Task: estimate the ML-r²SCAN result for ZnAg(SeO4)2 (P-1, triclinic) (T = 300 K).
Answer: isotopically pure κph 2.20 W/(m K)

Task: estimate the ML-r²SCAN result for non-crystalline 57Nb2O5–31Ta2O5–12Al2O3 (mol%) (remark: a learned potential made the glass).
Answer: static dielectric constant ε0 18.9